Machine-learning estimates, not calculations

{"formula": "4H-silicon carbide", "case": "pair made of vanadium on the carbon site and chlorine on the carbon site", "xc": "estimated HSE06", "remark": "shallow levels aren't counted", "ε(2+/1+) − Ev [eV]": 2.22}
{"formula": "monoclinic HfO2", "sg": "P21/c", "case": "Cd-on-Hf substitution and the Sr_Hf substitutional defect side by side", "xc": "ML-predicted HSE06", "energy lowering upon pairing, Cd_Hf(-2) + Sr_Hf(0) → Cd_Hf–Sr_Hf(-2) [eV]": 1.18}